AgGaSiTe4 (I-4) | ML-r²SCAN+rVV10 | single-crystal elastic constant C66: 23 GPa
TbPO<sub>4</sub> (I4<sub>1</sub>/amd) | ML-r²SCAN | single-crystal elastic constant C66: 23 GPa
PtTc<sub>3</sub>P<sub>4</sub> (Pm) | ML-r²SCAN | single-crystal elastic constant C66: 137 GPa
Cd(NH<sub>3</sub>)<sub>2</sub>CO<sub>3</sub> (P2<sub>1</sub>/c) | ML-r²SCAN+rVV10 | single-crystal elastic constant C66: 12 GPa
Pb<sub>7</sub>Bi<sub>7</sub>GaTl<sub>14</sub>Pu<sub>3</sub> (P4/mbm) | ML-r²SCAN | single-crystal elastic constant C66: 18 GPa
GaNiRh<sub>2</sub> (P4/mmm) | ML-r²SCAN | single-crystal elastic constant C66: 92 GPa
ZnNi<sub>7</sub>Fe<sub>4</sub> (P-1) | ML-r²SCAN | single-crystal elastic constant C66: 109 GPa
AlPtSc<sub>2</sub> (Fmmm) | ML-r²SCAN | single-crystal elastic constant C66: 59 GPa
Al<sub>2</sub>Ca<sub>3</sub>Si<sub>4</sub> (C2/m) | ML-r²SCAN | single-crystal elastic constant C66: 44 GPa
PuCs<sub>2</sub>Cl<sub>4</sub>F<sub>2</sub> (Cc) | ML-r²SCAN+U+rVV10 | single-crystal elastic constant C66: 8 GPa
VMnCuS<sub>4</sub> (Imma) | ML-r²SCAN | single-crystal elastic constant C66: 31 GPa
CsBCF<sub>6</sub> (P2<sub>1</sub>/c) | ML-r²SCAN | single-crystal elastic constant C66: 6 GPa
Rh<sub>3</sub>Ni<sub>3</sub>Pt<sub>2</sub> (Pmmm) | ML-r²SCAN | single-crystal elastic constant C66: 145 GPa
Si<sub>5</sub>PdP (P4/mmm) | ML-r²SCAN | single-crystal elastic constant C66: 50 GPa
MgMn2Al2Cu8Ni2W (P2/m) | ML-r²SCAN | single-crystal elastic constant C66: 62 GPa
In<sub>5</sub>Cr (Cmmm) | ML-r²SCAN | single-crystal elastic constant C66: 17 GPa
InTl<sub>3</sub>Ti<sub>2</sub>TaMg<sub>6</sub> (C2/m) | ML-r²SCAN | single-crystal elastic constant C66: 38 GPa
Tl<sub>2</sub>CaSe<sub>4</sub> (P2/m) | ML-r²SCAN+rVV10 | single-crystal elastic constant C66: 20 GPa
ScY<sub>3</sub>Se<sub>6</sub> (P2<sub>1</sub>/m) | ML-r²SCAN | single-crystal elastic constant C66: 31 GPa
CuRbSe<sub>4</sub> (P2<sub>1</sub>2<sub>1</sub>2<sub>1</sub>) | ML-r²SCAN+rVV10 | single-crystal elastic constant C66: 16 GPa
Ba<sub>8</sub>Te<sub>2</sub>P<sub>3</sub>N (Pmmm) | ML-r²SCAN+rVV10 and r²SCAN | single-crystal elastic constant C66: 18 GPa
Ba3Zr9Cr4N (P-1) | ML-r²SCAN | single-crystal elastic constant C66: 28 GPa
Hf2NiAl (P21/m) | ML-r²SCAN | single-crystal elastic constant C66: 75 GPa
AlHf<sub>2</sub>PtLa (Imm2) | ML-r²SCAN | single-crystal elastic constant C66: 44 GPa
Au<sub>5</sub>Ir<sub>6</sub>AgSc<sub>15</sub> (Amm2) | ML-r²SCAN | single-crystal elastic constant C66: 47 GPa
Pd7SnSb2 (P21/m) | ML-r²SCAN | single-crystal elastic constant C66: 46 GPa
Y3Te4 (Pbam) | ML-r²SCAN+rVV10 | single-crystal elastic constant C66: 29 GPa
Ag<sub>13</sub>Al<sub>5</sub>Mg<sub>4</sub>La<sub>2</sub> (P4<sub>2</sub>/mnm) | ML-r²SCAN | single-crystal elastic constant C66: 41 GPa
MgIn<sub>2</sub>Pd<sub>8</sub> (P4/mmm) | ML-r²SCAN | single-crystal elastic constant C66: 68 GPa
Zr6AgAu (I4/mmm) | ML-r²SCAN | single-crystal elastic constant C66: 49 GPa
ScAuGa2 (P4/mmm) | ML-r²SCAN | single-crystal elastic constant C66: 51 GPa
Ga<sub>5</sub>AuSc<sub>6</sub> (Cmmm) | ML-r²SCAN | single-crystal elastic constant C66: 9 GPa